{"compound": "ordered Sn0.5Ge0.5", "space_group": "Pnnm", "method": "ML-r2SCAN", "elastic shear modulus [GPa]": 35}
{"compound": "Pb2Pd2Sr", "space_group": "Fddd", "method": "ML-r2SCAN", "elastic shear modulus [GPa]": 12}
{"compound": "TiMgMnAgO4", "space_group": "P21/m", "method": "ML-r2SCAN+U", "elastic shear modulus [GPa]": 54}
{"compound": "PdSr2Ge", "space_group": "Amm2", "method": "ML-r2SCAN", "elastic shear modulus [GPa]": 16}